Predictions of a model fitted to DFT for possibly hypothetical materials:

[ML-r2SCAN with hybrid band edges] a-Hf0.7Ga0.3O1.59N0.18/4H-SiC insulator-semiconductor interface (remark: a learned potential made the glass; this method failed a lab check): electron barrier = 0.5 eV
[ML-r2SCAN with hybrid band edges] amorphous Nb0.8Sc0.2O2.3 on monolayer WS2 (remark: a learned potential made the glass; this method failed a lab check): electron barrier = 0.2 eV
[ML-r2SCAN with hybrid band edges] a-Si0.7Y0.3O1.85/ML MoTe2 insulator-semiconductor interface (remark: a learned potential made the glass; this method failed a lab check): electron barrier = 2.2 eV
[ML-r2SCAN with hybrid band edges] amorphous Sc0.8Zr0.2O1.6 on SiGe (remark: a learned potential made the glass; this method failed a lab check): electron barrier = 1.9 eV
[ML-r2SCAN with hybrid band edges] amorphous LuLaO3 on 4H-SiC (remark: a learned potential made the glass; this method failed a lab check): electron barrier = 0.1 eV
[ML-r2SCAN with hybrid band edges] a-Zr0.9Ti0.1O2/4H-SiC insulator-semiconductor interface (remark: a learned potential made the glass; this method failed a lab check): electron barrier = 0.1 eV
[ML-r2SCAN with hybrid band edges] a-Ta0.9Pr0.1O2.4/InAs insulator-semiconductor interface (remark: a learned potential made the glass; this method failed a lab check; 4f levels left out): electron barrier = 2.7 eV
[ML-r2SCAN with hybrid band edges] a-Ho0.7Mg0.3O1.35/4H-SiC insulator-semiconductor interface (remark: a learned potential made the glass; this method failed a lab check; 4f levels left out): electron barrier = -0.1 eV